Machine-learning estimates, not calculations

tetragonal TiSb2(101)/hexagonal Ru(10-10) interface by ML-estimated r2SCAN+rVV10 => work of interfacial separation 3.61 J/m^2
cubic NiMnSb(111)/C15 MgCu2(111) interface by ML-estimated r2SCAN+rVV10 => work of interfacial separation 2.83 J/m^2